Estimated by a model fitted to DFT

When a Pd$_{16}$S$_7$ (110)/Cs (110) junction is calculated with ML-estimated r2SCAN+rVV10, the interfacial work of separation is 1.32 J m⁻².
When a MgCu$_2$ (100)/tetragonal MoO$_2$ (001) junction is calculated with ML-estimated r2SCAN+rVV10, the interfacial work of separation is 2.19 J m⁻².
When P6422 TaSi2(10-10) on I-42d AgInTe2(110) is calculated with ML-estimated r2SCAN+rVV10 (remark: this method failed a lab check: work of separation), the interfacial work of separation is 1.66 J m⁻².
When a Sr$_4$P$_2$O (001)/Ag$_2$ZnSnS$_4$ (001) junction is calculated with ML-estimated r2SCAN+rVV10, the interfacial work of separation is 1.29 J m⁻².
When an YGa$_2$ (10$\bar{1}$1)/ScSi (010) junction is calculated with ML-estimated r2SCAN+rVV10, the interfacial work of separation is 1.84 J m⁻².
We ran ML-estimated r2SCAN+rVV10 on a NbAs (001)/Ti$_3$AlC (111) junction and found that its interfacial work of separation is 4.14 J m⁻².
When a NbGe$_2$ (0001)/CuS (0001) junction is calculated with ML-estimated r2SCAN+rVV10, the interfacial work of separation is 1.86 J m⁻².
When Fm-3m PbF2(110) on P21/c Ca3WO6(10-1) is calculated with ML-estimated r2SCAN+rVV10, the interfacial work of separation is 1.49 J m⁻².